Estimated by a model fitted to DFT

ML-predicted HSE06 gives Na on Ga's site next to interstitial H in zinc-blende GaSb a binding energy (positive if they attract) (between neutral defects) of 1.56 eV. surrogate HSE06 predicts that W_i(+3) in rhombohedral LaAlO3 has a long-range migration barrier of 2.24 eV. ML-estimated HSE06 predicts that Nb substituting for Sn beside C in place of one O atom in rutile SnO2 [P42/mnm] (remark: shallow levels aren't counted) has a CBM-referenced depth of ε(+7/+5) of 1.94 eV. surrogate HSE06 predicts that Mn occupying one Zr site and the Hf-on-Zr substitution side by side in monoclinic ZrO2 (remark: shallow levels aren't counted) has a CBM-referenced depth of ε(0/-1) of 3.24 eV. estimated HSE06 predicts that the Hf_Al substitutional defect as a nearest neighbour of the Be interstitial in wurtzite AlN (remark: shallow levels aren't counted) has a transition level above valence band (0/-1) of 5.28 eV. estimated HSE06 predicts that P on interstitial sites with charge +1 in bulk 2H-MoS2 has a migration barrier of 0.94 eV. estimated HSE06 predicts that a single Cu interstitial directly beside substitutional F on the O site in HfZrO4 [Pc] (an ordered alloy) (remark: shallow levels aren't counted) has a +3/+2 level, VBM-referenced of 2.11 eV. surrogate HSE06 predicts that a complex of the O-on-Hf substitution and the Hf monovacancy at nearest-neighbour separation in polar orthorhombic HfO2 (remark: shallow levels aren't counted) has a -6/-8 level relative to the VBM of 4.71 eV. ML-predicted HSE06 predicts that the Cl_O-V_Y complex in bixbyite Y2O3 has a binding energy (attraction positive) for Cl_O(+1) + v_Y(-1) → Cl_O–v_Y(0) of 3.05 eV. ML-HSE06 predicts that substitutional Sn on the Al sublattice beside C substituting for O in α-Al2O3 has a binding energy when E_F lies at the conduction band's bottom of 0.07 eV. estimated HSE06 predicts that substitutional Be on the Zn site adjacent to the As-on-In substitution in InGaZnO4 [P2/m] (an ordered alloy) has a Fermi-level-dependent binding energy at the valence band's top of -0.18 eV. ML-estimated HSE06 predicts that the V_O-Fe_i complex in sinoite (Si2N2O) (remark: shallow levels aren't counted) has a ε(+1/0) above the valence band maximum of 3.13 eV. ML-HSE06 predicts that Zr on Ga's site next to a vacancy of In in CuAu-I ordered InGaAs2 [P-4m2] (an ordered alloy) has an energy lowering upon pairing, Zr_Ga(+1) + v_In(-2) + e⁻ → Zr_Ga–v_In(-2) of 0.83 eV. surrogate HSE06 predicts that Sn on Ga's site next to Ti on Ga's site in wurtzite GaN has a binding energy (positive if they attract) (Fermi level at mid-gap) of -0.42 eV. ML-HSE06 gives the Sb_Zn-C_i pair in zinc-blende ZnSe a binding energy (positive if they attract) (Sb_Zn(+1) + C_i(-1) → Sb_Zn–C_i(0)) of 0.97 eV. ML-HSE06 predicts that K on Si's site next to Li on Si's site in diamond cubic Si [Fd-3m] (remark: shallow levels aren't counted) has a ε(0/-1) referenced to the valence band edge of 0.8 eV.